Estimates from a network trained on simulations for known or invented materials (not simulated directly):

The (112) surface of SrCaLa10N12 (P-42m) was studied in ML-r²SCAN, where its adsorption energy of C by r2SCAN equals 2.07 eV. The (001) facet of AlLaRh2 (Pmma) was studied in ML-r²SCAN, where its adsorption energy of O by r2SCAN equals -1.69 eV. Within ML-BEEF-vdW, on RPBE's structures, the (10-10) facet of Nb3S4 (P63/m) is found to have an adsorption energy of O by BEEF-vdW of -2.50 eV. Within ML-r²SCAN, the (012) surface of Ti2GeSi (P21/m) is found to have an adsorption energy of H by r2SCAN of -0.21 eV. Within an ML model of the study of adsorption in HSE06+D4 (starting from r2SCAN's structures), the (013) facet of Ba7Ge12Hg7NbSr7 (Imma) is found to have an adsorption energy of S by HSE06+D4 of -2.44 eV. The (001) facet of B2GaSr2 (C2/m) was studied in ML-r²SCAN, where its adsorption energy of S by r2SCAN equals -2.75 eV. Within ML-RPBE, the (12-31) facet of Nb2Ni3P7Rh9 (P-6) is found to have an adsorption energy of H by RPBE of -0.63 eV. The (001) facet of Cl6SbTaTi (P-1) was studied in ML-RPBE, where its adsorption energy of CH3 by RPBE equals 1.17 eV. The (10-3) facet of Fe18La2TaV3 (P21) was studied in an ML model of the study of adsorption in HSE06+D4 (starting from r2SCAN's structures), where its adsorption energy of H2O by HSE06+D4 equals -0.95 eV. The (001) facet of Cr6InTe12TiZr3 (P4/nmm) was studied in ML-r²SCAN, where its adsorption energy of F by r2SCAN equals -0.53 eV. The (001) facet of Au11MgSr (C2/m) was studied in ML-r²SCAN, where its adsorption energy of H by r2SCAN equals -0.16 eV. The (01-12) facet of AuGe4Rh2 (R-3m) was studied in ML-r²SCAN, where its adsorption energy of O by r2SCAN equals 0.58 eV. Within ML-RPBE, the (132) surface of BaAgSn (Imm2) is found to have an adsorption energy of CO by RPBE of -0.48 eV. The (101) facet of AuNa2O2Rb (Pnnm) was studied in an ML model of the study of adsorption in HSE06+D4 (starting from r2SCAN's structures), where its adsorption energy of F by HSE06+D4 equals -0.33 eV. The (100) facet of BaCN3Th3 (Pm-3m) was studied in ML-RPBE, where its adsorption energy of H by RPBE equals -0.39 eV. The (100) facet of AsCoY2 (Amm2) was studied in ML-RPBE, where its adsorption energy of H by RPBE equals -0.88 eV. The (100) surface of NiIrCuGa (F-43m) was studied in ML-r²SCAN, where its adsorption energy of CH3 by r2SCAN equals 0.25 eV. The (100) surface of TiNb2Al12Te4Rh (C2/m) was studied in ML-r²SCAN, where its adsorption energy of C by r2SCAN equals 3.12 eV. Within ML-RPBE, the (11-20) surface of LaGa3(BO3)4 (R32) is found to have an adsorption energy of O by RPBE of 2.68 eV. The (11-21) surface of V3CoBe3B2 (P-62m) was studied in ML-RPBE, where its adsorption energy of N by RPBE equals -2.04 eV. Within ML-RPBE, the (010) facet of Mg3Te4Zn (P1) is found to have an adsorption energy of CO by RPBE of -0.38 eV. The (01-15) facet of Ge3Ni2Zn (R3m) was studied in an ML model of the study of adsorption in HSE06+D4 (starting from r2SCAN's structures), where its adsorption energy of N by HSE06+D4 equals 0.89 eV. The (0001) surface of LaO2 (P-3m1) was studied in ML-RPBE, where its adsorption energy of H by RPBE equals -0.24 eV. Within an ML model of the study of adsorption in HSE06 (starting from r2SCAN's structures), the (100) facet of Cu4Se8Y (I4/mmm) is found to have an adsorption energy of CO by HSE06 of -0.45 eV. The (001) facet of Cd3Cu2HgS7Si (P-1) was studied in ML-RPBE, where its adsorption energy of N by RPBE equals 2.47 eV. The (110) facet of Ba5BiP2 (I4/mcm) was studied in ML-RPBE, where its adsorption energy of CH3 by RPBE equals 0.44 eV. The (11-2) facet of Se4V3 (C2/m) was studied in ML-RPBE, where its adsorption energy of CO by RPBE equals -0.73 eV. Within ML-r²SCAN, the (001) facet of AlIn3Pt12 (P4/mmm) is found to have an adsorption energy of F by r2SCAN of -0.09 eV. The (102) surface of CrSi2 (Pnma) was studied in ML-RPBE, where its adsorption energy of COOH by RPBE equals -0.81 eV. Within ML-r²SCAN, the (22-1) surface of Zr3NiSn3 (C2/m) is found to have an adsorption energy of CH3 by r2SCAN of -0.12 eV. Within ML-RPBE, the (221) facet of AuHgTe2 (C2/m) is found to have an adsorption energy of O by RPBE of 1.74 eV. The (001) facet of LaMoNb2O11Sc (P21) was studied in ML-RPBE, where its adsorption energy of OH by RPBE equals 1.75 eV.